Estimates, from a fitted model

For each compound: ML-estimated thermal conductivity [W/(cm K)]; ML-estimated volume per atom [Å³]; ML-estimated energy of formation [eV/atom]; ML-estimated Young's modulus [GPa]
Sm3MnAs5, 0.0354, 21.9, -1.18, 100
Ni13Mg8P3 [P-1], 0.328, 13.09, -0.46, 170
AsBaPSn, 0.0155, 29.7, -0.71, 55
Cu2SiCl8, 0.0112, 24.6, -1.03, 18
Ca0.48Sr0.52F2, 0.0435, 14.93, -4.24, 90
CaGa2SnTe6, 0.0066, 32.3, -0.63, 35
Cd0.8Sr0.2F2, 0.0154, 13.51, -2.79, 80
Dy3NbSe7, 0.0074, 23.1, -1.66, 90
AlGe2HO6, 0.054, 11.07, -2.21, 130
KPd2, 0.332, 20.0, -0.13, 77
YSbS2O, 0.0210, 20.6, -1.84, 77
Gd3FeO6 [Cmc21, no. 36], 0.0329, 13.86, -3.30, 160
Y4MnTe7, 0.0113, 30.9, -1.40, 57
BaZn2CrP4, 0.0276, 21.2, -0.61, 90
Sr7MgSb5, 0.0104, 34.8, -1.10, 51
AlEu3Sb3, 0.0123, 32.3, -1.07, 59
Rb2Pd3O4, 0.0330, 18.24, -1.00, 40
Al2CdSSe3, 0.0174, 24.7, -1.04, 55
YFeI3Br2, 0.0077, 35.1, -1.25, 21
BaMgFe2SiO7, 0.0338, 12.96, -2.62, 130
Sr4TmB3O10, 0.0160, 13.40, -3.25, 100
Cu0.88Ag0.04Na0.06InTe2, 0.0205, 29.9, -0.34, 46
Na0.92Cs0.08SnP, 0.0213, 26.4, -0.39, 50
LaCu0.8Fe0.2SeO, 0.0222, 18.08, -2.20, 100
Tm2Mn3Ge5O16, 0.0309, 12.49, -2.42, 130
Nd0.99La0.01AlO3, 0.070, 10.64, -3.70, 290
RbNdW2O8 [C2/c, no. 15], 0.0251, 14.10, -2.70, 100
Hg0.93Zn0.07Te, 0.0107, 33.2, -0.18, 38
Er6Zr6TiO23, 0.0157, 12.62, -3.80, 240
Zn0.9Be0.1Te, 0.053, 27.4, -0.59, 64
MgBr2(H2O)6 [C2/m, no. 12], 0.0165, 10.97, -1.20, 28
Ba3Cu11GeS12, 0.0066, 19.39, -0.82, 68